# A fitted model's guesses for possibly hypothetical materials

With ML-r2SCAN+rVV10, we obtain for Ca5SbP2 in I4/mcm, no. 140 an estimated band gap in the presence of spin-orbit coupling of 0.0 eV.
With ML-r2SCAN, we obtain for Hf3TiW8 in Cm, no. 8 an estimated band gap in the presence of spin-orbit coupling of 0.0 eV.
Calculations on Mg5ZnSn4 in P4/mmm, no. 123 with ML-r2SCAN yield an estimated band gap in the presence of spin-orbit coupling of 0.0 eV.
Calculations on RaInSi5O2N7 in P1, no. 1 with ML-r2SCAN yield an estimated band gap in the presence of spin-orbit coupling of 3.5 eV.
Calculations on ZnGeSb2As2Se4 in P2, no. 3 with ML-HSE06+D3 yield an estimated band gap in the presence of spin-orbit coupling of 1.1 eV.
Calculations on C26H24N6O4 in P-1 with ML-HSE06 yield an estimated band gap in the presence of spin-orbit coupling of 3.3 eV.
Calculations on LaBiZnO4 in P-421m with ML-r2SCAN+rVV10 yield an estimated band gap in the presence of spin-orbit coupling of 1.6 eV.
With ML-HSE06, we obtain for K8Lu2Te7 in P2_1/c, no. 14 an estimated band gap in the presence of spin-orbit coupling of 2.9 eV.
Calculations on K2PaPO6 in P2_1/c, no. 14 with ML-HSEsol yield an estimated band gap in the presence of spin-orbit coupling of 4.6 eV.
With ML-r2SCAN+rVV10, we obtain for Y6In2Ag3Bi16 in R-3m, no. 166 an estimated band gap in the presence of spin-orbit coupling of 0.0 eV.
Calculations on Cd3Sb2S7 in C2/c, no. 15 with ML-HSE06 yield an estimated band gap in the presence of spin-orbit coupling of 2.3 eV.
Calculations on YCoSeO6 in P-31c, no. 163 with ML-HSE06 yield an estimated band gap in the presence of spin-orbit coupling of 4.5 eV.